Machine-learning estimates, not calculations

Formula & Theory & W$_{sep}$ [J m-2] \\
\hline
film of KBr(110) on PbTi$_{3}$O$_{7}$(100) & ML-r²SCAN+rVV10 & 0.46 \\
film of hexagonal CdS(11$\bar{2}$0) on RbLaO$_{2}$(0001) & ML-r²SCAN+rVV10 & 0.29 \\